Estimates only: a machine-learned model predicted what each named method would give, and no value below is a calculation or measurement. Some random noise has been added.

In the case of an interstitial B atom with substitutional Sr on the C site as its nearest neighbour in diamond, the neutral-state binding energy from ML-estimated HSE06 is 5.8 eV.
Entry for the Sn (white tin)/Ge(111) interface with substitutional Bi (remark: an idealized interface): ML-estimated r2SCAN solute segregation energy (energy with the dopant at its preferred interface site less that with it in the semiconductor) = -1.5 eV.
According to ML-estimated r2SCAN+rVV10, the interfacial work of separation (both surfaces relaxed, impurity retained by the one that binds it more strongly) for Cu(001) on 4H-type SiC(11-20) with 0.19 ML of O trapped beneath the film (remark: this method failed its lab check) equals 2.81 J/m².
Going by ML-estimated r2SCAN, the segregation energy (best interface site versus semiconductor bulk, negative values favour pile-up) for an interface between Gd3Si5 and Ge(110) containing the Sn_Ge substitutional defect (remark: an idealized interface) should be -0.5 eV.
Modelling Mg substituting for Si sitting between the CrGe film and the Si(111) surface (remark: an idealized interface) with ML-estimated r2SCAN, one finds that the best-site segregation energy is -3.1 eV.
Question: For the Au(001)/ReB2(10-10) (rhenium diboride structure) interface after the addition of C at a dose of 4.6e14 cm^-2 (remark: not checked against measurements), what is the interfacial work of separation in ML-estimated r2SCAN? Answer: about 2.03 J/m².
The short answer is that the ML-estimated HSE06 binding energy (separated minus paired, all defects neutral) for As substituting for Te with substitutional Cr on the Te site as its nearest neighbour in monolayer MoTe2 is 0.7 eV.
ML-estimated HSE06 predicts the interstitial trapping energy for interstitial O added to a complex of one vacancy and three B on adjoining lattice sites in Ge (remark: all defects neutral) to be about 2.4 eV.
If ML-estimated HSE06 is used for a single Ag interstitial in the first coordination shell of the Te_O substitutional defect in rock-salt MgO, the resulting pair binding energy (energy of the isolated neutral defects minus that of the neutral pair) is 1.0 eV.
The ML-estimated r2SCAN+rVV10 prediction for the relaxed work of adhesion of the Mg(0001)/FeB-type TiB(210) interface after the addition of 6.4 atoms of C per square nanometre (remark: this method has passed no lab check, and failed one on pairs that react) is 2.0 J/m².
In the case of an extra Mn atom between lattice sites at the buried interface of amorphous Sc0.6La0.4O1.5-covered Si(001) (remark: an idealized interface; a learned potential made the glass), the best-site segregation energy from ML-estimated r2SCAN is 0.1 eV.
For the binding energy (cost of moving the two defects far apart, all species neutral) of the 1NN complex of As substituting for Ge with Se on a host lattice site in germanium, ML-estimated HSE06 yields 0.73 eV.
Within ML-estimated HSE06, the binding energy (drop in energy from two distant neutral defects to one neutral pair) for SiGe, ordered as zinc blende (the real alloy is random) containing a single Cd atom replacing Si and substitutional Au on the Si site as nearest neighbours comes to 0.8 eV.
Method: ML-estimated r2SCAN; property: segregation energy (minimum dopant energy over interface sites minus its energy within the semiconductor); structure: Zn on the Si sublattice at the plane of contact between Mg (hcp) and Si(110) (remark: an idealized interface); value: -2.0 eV.
